Surrogate-model predictions

Task: estimate the estimated HSE06 result for Lu on Hf's site next to interstitial vanadium (V, which isn't a vacancy) in monoclinic HfO2 [P21/c] (remark: shallow levels aren't counted).
Answer: trap level Et − Ev (+2/+1) 2.68 eV

Q: What does estimated HSE06 give for an interstitial Cu atom paired with F substituting for O at nearest-neighbour distance in α-quartz SiO2 (remark: shallow levels aren't counted)?
A: The ε(+2/0) above the valence band maximum is 3.35 eV.